P4₂/mnm GeO₂(110)/Pm3̄m LaAlO₃(110) was studied in ML-r2SCAN+rVV10 with HSE06 band edges, where its valence-band edge of the film above that of the substrate equals -0.01 eV.